Estimated by a model fitted to DFT

monoclinic HfO2 (space group P21/c), In on Hf's site next to interstitial Cr | surrogate hybrid DFT (HSE06) (remark: shallow levels aren't counted) | charge-state transition level (2+/+) referenced to the VBM 2.45 eV
alpha-aluminum(III) oxide, interstitial C atom adjacent to an interstitial Na atom | surrogate hybrid DFT (HSE06) | association energy (positive means attraction) for neutral defects 3.93 eV
4H-carborundum, Pt substituting for C adjacent to a Si vacancy defect | ML-estimated hybrid DFT (HSE06) | association energy (positive means attraction) for (Pt_C–Vac_Si)[2+] formed from Pt_C[2+] + Vac_Si[0] 5.54 eV
wurtzite gallium mononitride (space group P6₃mc, #186), Ta substituting for Ga adjacent to an interstitial H atom | ML-estimated hybrid DFT (HSE06) | association energy (positive means attraction) for (Ta_Ga–Hᵢ)[3+] formed from Ta_Ga[2+] + Hᵢ[+] -0.74 eV